Estimates, from a fitted model

OK so Zr2AlSi has an ML-estimated Debye characteristic temperature of 474 K.
Input parameters for La2Pd: ML-estimated Debye temperature θ_D = 155 K
The ML-estimated Debye temperature of CeSi3Mo is 381 K.
Typical value at room temperature, ML-estimated Debye temperature Θ_D of SrAs2: 230 kelvins
# ML-estimated Debye temperature θ_D of Zn3Ge2Se7: 227 K
Moreover, Ca0.96Sr0.04Be2P2 has an ML-estimated Debye temperature Θ_D of 580 K.